LaScO3/Pb0.5Ca0.5HfO3 heterojunction, (001) orientation, at the in-plane lattice constant of SrZr0.5Hf0.5O3 / an ML model of a dielectric-dependent hybrid + spin-orbit coupling (remark: this method failed a lab check) / hole barrier from the first layer into the second: -0.95 eV
KNb0.5Sb0.5O3/PbHf0.5Ti0.5O3 on Ba0.5Sr0.5Zr0.25Sn0.75O3(001) / an ML model of a dielectric-dependent hybrid + spin-orbit coupling (remark: this method failed a lab check) / hole barrier from the first layer into the second: -1.08 eV
Bi0.5La0.5InO3/KNb0.75Ta0.25O3 heterojunction, (001) orientation, at the in-plane lattice constant of YSc0.25In0.75O3 / an ML model of a dielectric-dependent hybrid + spin-orbit coupling (remark: this method failed a lab check) / hole barrier from the first layer into the second: 0.60 eV
β-Ga2O3/β-Al1.5In0.5O3 on β-AlGaO3(−201) / an ML model of a dielectric-dependent hybrid + spin-orbit coupling (remark: this method failed a lab check) / hole barrier from the first layer into the second: -0.01 eV
LaY0.75Al0.25O3/YLu0.75Ga0.25O3 heterojunction, (001) orientation, at the in-plane lattice constant of KNbO3 / an ML model of a dielectric-dependent hybrid + spin-orbit coupling (remark: this method failed a lab check) / hole barrier from the first layer into the second: -0.24 eV
NaTaO3/SrTiO3 heterojunction, (001) orientation, at the in-plane lattice constant of Ba0.5Sr0.5TiO3 / an ML model of a dielectric-dependent hybrid + spin-orbit coupling (remark: this method failed a lab check) / hole barrier from the first layer into the second: -0.47 eV
β-In0.5Al0.5GaO3/β-Ga1.75Al0.25O3 heterojunction, (−201) orientation, at the in-plane lattice constant of β-Ga2O3 / an ML model of a dielectric-dependent hybrid + spin-orbit coupling (remark: this method failed a lab check) / hole barrier from the first layer into the second: 0.42 eV
β-Ga1.75Al0.25O3/β-Ga2O3 heterojunction, (010) orientation, at the in-plane lattice constant of β-B2O3 / an ML model of a dielectric-dependent hybrid + spin-orbit coupling (remark: this method failed a lab check) / hole barrier from the first layer into the second: 0.04 eV
LaScO3/Ca0.5Pb0.5Hf0.25Ge0.75O3 heterojunction, (001) orientation, at the in-plane lattice constant of NaNbO3 / an ML model of a dielectric-dependent hybrid + spin-orbit coupling (remark: this method failed a lab check) / hole barrier from the first layer into the second: -0.98 eV
PbHf0.75Sn0.25O3/CaHf0.25Sn0.75O3 on PbTiO3(001) / an ML model of a dielectric-dependent hybrid + spin-orbit coupling (remark: this method failed a lab check) / hole barrier from the first layer into the second: 1.37 eV
β-In0.5Ga1.5O3/β-Ga2O3 on β-Al0.75Ga1.25O3(001) / an ML model of a dielectric-dependent hybrid + spin-orbit coupling (remark: this method failed a lab check) / hole barrier from the first layer into the second: 0.19 eV
Sr0.5Ca0.5Hf0.25Sn0.75O3/KTaO3 heterojunction, (001) orientation, at the in-plane lattice constant of NdScO3 / an ML model of a dielectric-dependent hybrid + spin-orbit coupling (remark: this method failed a lab check) / hole barrier from the first layer into the second: -0.51 eV
Ca0.5Pb0.5Zr0.5Sn0.5O3/SrHf0.25Zr0.75O3 heterojunction, (001) orientation, at the in-plane lattice constant of SrTiO3 / an ML model of a dielectric-dependent hybrid + spin-orbit coupling (remark: this method failed a lab check) / hole barrier from the first layer into the second: 1.44 eV
Bi0.5La0.5InO3/PbTi0.25Zr0.75O3 heterojunction, (001) orientation, at the in-plane lattice constant of SrZrO3 / an ML model of a dielectric-dependent hybrid + spin-orbit coupling (remark: this method failed a lab check) / hole barrier from the first layer into the second: -0.20 eV
β-Ga0.75Al1.25O3/β-Ga1.25Al0.75O3 heterojunction, (001) orientation, at the in-plane lattice constant of β-Ga2O3 / an ML model of a dielectric-dependent hybrid + spin-orbit coupling (remark: this method failed a lab check) / hole barrier from the first layer into the second: -0.14 eV
Y0.5La0.5ScO3/CaHfO3 heterojunction, (001) orientation, at the in-plane lattice constant of KTaO3 / an ML model of a dielectric-dependent hybrid + spin-orbit coupling (remark: this method failed a lab check) / hole barrier from the first layer into the second: 0.50 eV
LaIn0.25Al0.75O3/La0.5Bi0.5Ga0.25Sc0.75O3 heterojunction, (001) orientation, at the in-plane lattice constant of Sr0.5Pb0.5HfO3 / an ML model of a dielectric-dependent hybrid + spin-orbit coupling (remark: this method failed a lab check) / hole barrier from the first layer into the second: -0.65 eV
β-Al0.5In0.25Ga1.25O3/β-Al1.25In0.25Ga0.5O3 heterojunction, (001) orientation, at the in-plane lattice constant of β-Ga2O3 / an ML model of a dielectric-dependent hybrid + spin-orbit coupling (remark: this method failed a lab check) / hole barrier from the first layer into the second: 0.29 eV
BaTiO3/K0.5Ag0.5NbO3 on YLuO3(001) / an ML model of a dielectric-dependent hybrid + spin-orbit coupling (remark: this method failed a lab check) / hole barrier from the first layer into the second: -0.09 eV
SrZr0.25Hf0.75O3/PbSnO3 on PbSnO3(001) / an ML model of a dielectric-dependent hybrid + spin-orbit coupling (remark: this method failed a lab check) / hole barrier from the first layer into the second: -1.06 eV
β-Al1.25In0.5Ga0.25O3/β-Al1.5Ga0.5O3 on β-Al0.25In0.25Ga1.5O3(−201) / an ML model of a dielectric-dependent hybrid + spin-orbit coupling (remark: this method failed a lab check) / hole barrier from the first layer into the second: 0.40 eV
β-AlGaO3/β-Al0.75In0.5Ga0.75O3 heterojunction, (010) orientation, at the in-plane lattice constant of β-In0.25Ga1.75O3 / an ML model of a dielectric-dependent hybrid + spin-orbit coupling (remark: this method failed a lab check) / hole barrier from the first layer into the second: 0.00 eV
KTaO3/Sr0.5Ba0.5GeO3 heterojunction, (001) orientation, at the in-plane lattice constant of SrTiO3 / an ML model of a dielectric-dependent hybrid + spin-orbit coupling (remark: this method failed a lab check) / hole barrier from the first layer into the second: -0.58 eV
PbGe0.75Ti0.25O3/SrTiO3 heterojunction, (001) orientation, at the in-plane lattice constant of Ba0.5Sr0.5TiO3 / an ML model of a dielectric-dependent hybrid + spin-orbit coupling (remark: this method failed a lab check) / hole barrier from the first layer into the second: 0.62 eV